Surrogate-model predictions for materials that may not exist (not first-principles results)

Calculations on tetragonal Au2MoO4(CO2) (space group P42/nnm) with ML-r2SCAN+rVV10 yield a mean electron mass of 1.40 electron masses. Calculations on orthorhombic SrCoHgS3 (space group Pbcn) with ML-DFT (r2SCAN) yield a mean electron mass of 2.56 electron masses. With ML-r2SCAN+U, we obtain for trigonal BaMn2F6 (space group P-31m) a mean electron mass of 0.55 electron masses. Calculations on monoclinic H10PdPtSe6 (space group C2) with ML-DFT (r2SCAN) yield a mean electron mass of 0.59 electron masses. With ML-r2SCAN+rVV10, we obtain for monoclinic Mg3Zn15S2O16 (space group C2/c) a mean electron mass of 0.265 electron masses. Calculations on hexagonal Sr5(PO4)3F (space group P63/m) with ML-DFT (r2SCAN) yield a mean electron mass of 0.50 electron masses. Calculations on orthorhombic Ti2OsO6 (space group Pnnm) with ML-r2SCAN+U yield a mean electron mass of 2.17 electron masses. With ML-DFT (r2SCAN), we obtain for MgHfWO6 (space group P31m) a mean electron mass of 2.36 electron masses. Calculations on triclinic LaCuW2O8 (space group P-1) with ML-DFT (r2SCAN) yield a mean electron mass of 2.56 electron masses. Calculations on rhombohedral SnMnF6 (space group R-3) with ML-r2SCAN+U yield a mean electron mass of 0.63 electron masses. With ML-DFT (r2SCAN), we obtain for monoclinic K2PdTi2O6 (space group C2/c) a mean electron mass of 5.7 electron masses. Calculations on orthorhombic Cs3KAu2As2 (space group Aem2) with ML-r2SCAN+rVV10 yield a mean electron mass of 0.38 electron masses. Calculations on Rb3TlTe2O8 (space group P-3m1) with ML-DFT (r2SCAN) yield a mean electron mass of 0.65 electron masses. Calculations on cubic SrIn2O4 (space group Fd-3m) with ML-HSE06 with spin-orbit coupling where it matters, over all directions yield a mean electron mass of 0.30 electron masses. Calculations on orthorhombic Sc2ZrTaN5 (space group Cmcm) with ML-r2SCAN, without spin-orbit coupling yield a mean electron mass of 0.43 electron masses. Calculations on triclinic C13H9FAg4O4 (space group P-1) with ML-r2SCAN+rVV10 yield a mean electron mass of 2.37 electron masses. With ML-r2SCAN+rVV10, we obtain for monoclinic La2Ga9Te3S21 (space group C2/c) a mean electron mass of 6.7 electron masses. With ML-r2SCAN+rVV10, we obtain for cubic Ge14H18N8OF8 (space group I-43d) a mean electron mass of 0.96 electron masses. Calculations on NaNpSrO6 (space group P-1) with ML-DFT (r2SCAN) yield a mean electron mass of 20.5 electron masses. With ML-r2SCAN+rVV10, we obtain for monoclinic Ba2MgSn3Te6 (space group C2/m) a mean electron mass of 0.32 electron masses. Calculations on BaAs4 (space group P41212) with ML-r2SCAN+rVV10 yield a mean electron mass of 0.96 electron masses. With ML-r2SCAN+rVV10, we obtain for monoclinic Cs2Y2SnPbI12 (space group C2/m) a mean electron mass of 1.49 electron masses. Calculations on triclinic C10H16Br2N2Ni (space group P-1) with ML-r2SCAN+rVV10 yield a mean electron mass of 14.9 electron masses. With ML-r2SCAN+rVV10, we obtain for monoclinic BaAl2Cl8 (space group P2/c) a mean electron mass of 0.49 electron masses. With ML-DFT (r2SCAN), we obtain for orthorhombic Na3CO3 (space group Cmcm) a mean electron mass of 1.01 electron masses. With ML-DFT (r2SCAN), we obtain for monoclinic Na3ScIn2O6 (space group C2/m) a mean electron mass of 0.38 electron masses. Calculations on BeS2 (space group P21/c) with ML-DFT (r2SCAN) yield a mean electron mass of 0.64 electron masses. With ML-r2SCAN+U, we obtain for CaMn(BO3)2 (space group P-1) a mean electron mass of 6.4 electron masses. With ML-r2SCAN+U, we obtain for CaIn2MoF6 (space group Pmmn) a mean electron mass of 0.59 electron masses. Calculations on orthorhombic CsS2 (space group Pnma) with ML-r2SCAN+rVV10 yield a mean electron mass of 1.38 electron masses. With ML-r2SCAN+rVV10, we obtain for monoclinic C6H7N3O (space group C2/c) a mean electron mass of 4.4 electron masses. Calculations on orthorhombic GdTbH2Br4 (space group Pbcm) with ML-r2SCAN+rVV10 yield a mean electron mass of 21.8 electron masses.